Output of a DFT surrogate (not calculations):

Compound & Functional & Remark & Result \\
\hline
GdAlO3(001)/CuInS2(101) heterointerface & ML-r2SCAN+rVV10 with HSE06 band edges & 4f levels left out & valence band step from CuInS2 to GdAlO3 -2.6 eV \\
NaCl(110)/Li3Sb(110) heterointerface, fit 2 & ML-r2SCAN+rVV10 with HSE06 band edges & - & valence band step from Li3Sb to NaCl -5.2 eV \\